Read every value below as a machine-learned estimate of what the stated method would give, not as a calculation or measurement. Some random noise has been added.

For Ba replacing Mg next to N replacing O in MgO, the pair binding energy for neutral defects (energy released on pairing) at the ML-predicted HSE level of theory is 0.3 eV.
The ML-predicted r²SCAN prediction for the best-site segregation energy (interface minus semiconductor interior) of the Sn_Si substitutional defect where V$_{3}$Ge (relaxed from COD 1538974) meets Si(111) (remark: an idealized interface) is about 0.01 eV.
The ML-predicted r²SCAN prediction for the segregation energy (negative when the best interface site is more stable than a site inside the semiconductor) of an extra Zn atom between lattice sites at the interface of Yb on Si(001) (remark: an idealized interface) is -3.59 eV.
Entry for the Fe(110)/delafossite-type PtCoO$_{2}$(11$\bar{2}$0) junction incorporating an amount of N equivalent to 0.56 ML (remark: not checked against measurements): ML-predicted r²SCAN relaxed work of adhesion = 1.6 J m⁻².
We consider a N–Pt defect pair (N_S–Pt_Zn) in zinc-blende ZnS, for which the ML-predicted HSE association energy for neutral pair from neutral constituents (energy cost of separating the pair) is 2.8 eV.
Next is a single C atom replacing Si at the interface between Ca$_{5}$Ge$_{3}$ and Si(110) (remark: an idealized interface), where ML-predicted r²SCAN puts the segregation energy (minimum dopant energy over interface sites minus its energy within the semiconductor) at -0.78 eV.
The ML-predicted r²SCAN prediction for the interfacial segregation energy of the Yb$_{3}$Ge$_{5}$/Si(111) interface with the Na_i defect (remark: an idealized interface) is -0.29 eV.
For the Ga(010)-on-FeB-type TiSi(001) interface carrying an amount of Cl equivalent to 1.56 ML (remark: this method has passed no lab check, and failed one on pairs that react), we find the ML-predicted r²SCAN+rVV10 relaxed work of adhesion to be 0.3 J m⁻².
Applied to the lithium-chromium pair (Li_i–Cr_i) in α-Ge, ML-predicted HSE gives the pairing energy (energy released on pairing) for neutral pair from neutral constituents as 0.4 eV.
Within the ML-predicted r²SCAN approximation, the impurity-modified work of separation for a film of Al(111) on rutile-type MgF$_{2}$(110) with a sheet density of 1.0e15 S atoms per cm² at the interface (remark: not checked against measurements) takes the value 0.2 J m⁻².
For the nearest-neighbour pair of an extra C atom on the monolayer and an adsorbed Cu atom in MoSe$_{2}$ monolayer, the neutral-pair binding energy at the ML-predicted HSE level of theory is 2.1 eV.
Within the ML-predicted HSE approximation, the association energy for neutral defects (positive if bound) for the Pd-Co pair (Pd$_\text{Ge}$–Co$_\text{Si}$) in zinc-blende SiGe (F$\bar{4}$3m, cubic, long-range-ordered alloy) takes the value 0.5 eV.
